Calculated results with some random noise added

Task: estimate the approximate HSE06 hybrid DFT result for the Al-F pair (Al_Ga–F_i) in monoclinic InGaZnO4 (No. 10) (atomically ordered alloy) (remark: Al_Ga–F_i(+1) can rearrange into a lower defect; Al_Ga–F_i can rearrange into a lower defect).
Answer: donor level (0/+1) above E_v 0.63 eV

Q: What does approximate HSE06 hybrid DFT give for the Mg-vacancy pair (Mg_Al–V_Al) in α-Al2O3 (remark: Mg_Al–v_Al(+2) can rearrange into a lower defect; the host may rearrange around Mg_Al–v_Al(+2); Mg_Al–v_Al(+1) can rearrange into a lower defect; the host may rearrange around Mg_Al–v_Al(+1); Mg_Al–v_Al can rearrange into a lower defect)?
A: The double donor level (+1/+2) above E_v is 0.59 eV.